ScAl4NiRh6 [Pm] by ML-r2SCAN => mean interband ε2 from 800 to 2500 nm 35.2
trigonal Fe$_{4}$P$_{2}$S [P$\bar{3}$1m, #162] by ML-r2SCAN => mean interband ε2 from 800 to 2500 nm 34.1
LaSrIrAl [Amm2] by ML-r2SCAN => mean interband ε2 from 800 to 2500 nm 31.7
rhombohedral Hf$_{4}$S$_{8}$Sr [R$\bar{3}$m, #166] by ML-r2SCAN => mean interband ε2 from 800 to 2500 nm 1.0
orthorhombic BaEu$_{2}$NiO$_{5}$ [Immm, #71] by ML-r²SCAN+U => mean interband ε2 from 800 to 2500 nm 1.4
tetragonal GaGe$_{2}$Ni$_{5}$ [I4/mmm, #139] by ML-r2SCAN => mean interband ε2 from 800 to 2500 nm 40.1
monoclinic Pd$_{2}$Si$_{3}$Ta$_{2}$Zn$_{2}$Zr$_{6}$ [C2/m, #12] by ML-r2SCAN => mean interband ε2 from 800 to 2500 nm 38.0
orthorhombic Ag$_{3}$Ti$_{3}$Zn [Cmcm, #63] by ML-r2SCAN => mean interband ε2 from 800 to 2500 nm 45.6
Co6Te8IrRhO8 [C2/m] by ML-r²SCAN+rVV10 => mean interband ε2 from 800 to 2500 nm 16.3
hexagonal IrPdTi$_{4}$Zn$_{6}$ [P6$_{3}$/mmc, #194] by ML-r2SCAN => mean interband ε2 from 800 to 2500 nm 47.3
monoclinic Ag$_{5}$Au$_{4}$Sc$_{2}$ [P2/m, #10] by ML-r2SCAN => mean interband ε2 from 800 to 2500 nm 41.4
monoclinic AlIn$_{3}$La$_{3}$ [C2/m, #12] by ML-r2SCAN => mean interband ε2 from 800 to 2500 nm 31.7
monoclinic IrMg$_{8}$Sb$_{2}$Tl [Pm, #6] by ML-r2SCAN => mean interband ε2 from 800 to 2500 nm 22.4
tetragonal MoPt$_{2}$Rh [P4/mmm, #123] by ML-r2SCAN => mean interband ε2 from 800 to 2500 nm 62.8
tetragonal Al$_{6}$In$_{2}$Sr [P4/mmm, #123] by ML-r2SCAN => mean interband ε2 from 800 to 2500 nm 58.1
rhombohedral BaCaF$_{2}$ [R$\bar{3}$m, #166] by ML-r2SCAN => mean interband ε2 from 800 to 2500 nm 10.1
orthorhombic Ge$_{4}$TeTh$_{5}$ [Immm, #71] by ML-r²SCAN+rVV10 => mean interband ε2 from 800 to 2500 nm 15.4
Cr2VAlRh [P4/mmm] by ML-r2SCAN => mean interband ε2 from 800 to 2500 nm 27.2
tetragonal Au$_{5}$PdSr [I$\bar{4}$m2, #119] by ML-r2SCAN => mean interband ε2 from 800 to 2500 nm 34.4
In2Co3Al [R-3m] by ML-r2SCAN => mean interband ε2 from 800 to 2500 nm 37.8
Mo2Ir3Si [Cmmm] by ML-r2SCAN => mean interband ε2 from 800 to 2500 nm 35.6
tetragonal Ir$_{4}$Si$_{5}$Zr [P4/mmm, #123] by ML-r2SCAN => mean interband ε2 from 800 to 2500 nm 23.8
NbNiPd2 [Pmmn] by ML-r2SCAN => mean interband ε2 from 800 to 2500 nm 33.4
tetragonal Nb$_{2}$Rh$_{9}$Sc [P4/mmm, #123] by ML-r2SCAN => mean interband ε2 from 800 to 2500 nm 42.2
orthorhombic Al$_{6}$IrPd$_{2}$ [Immm, #71] by ML-r2SCAN => mean interband ε2 from 800 to 2500 nm 28.8
Ni2Cu2Si [Pmmn] by ML-r2SCAN => mean interband ε2 from 800 to 2500 nm 31.5
La8CSe5S2 [P2/m] by ML-r²SCAN+rVV10 => mean interband ε2 from 800 to 2500 nm 15.6
hexagonal LaSSiY [P$\bar{6}$m2, #187] by ML-r²SCAN+rVV10 => mean interband ε2 from 800 to 2500 nm 15.8
rhombohedral NRuV$_{2}$ [R3m, #160] by ML-r2SCAN => mean interband ε2 from 800 to 2500 nm 62.6
ZnGa3 [R-3m] by ML-r2SCAN => mean interband ε2 from 800 to 2500 nm 76.8
monoclinic GeSiZr$_{2}$ [P2$_{1}$/m, #11] by ML-r2SCAN => mean interband ε2 from 800 to 2500 nm 39.3
Pd5Sb2 [Ibam] by ML-r2SCAN => mean interband ε2 from 800 to 2500 nm 38.5